Compound  Symmetry  Method  Debye temperature [K]
Na3Bi(PO4)2  P21/m  ML-r2SCAN  372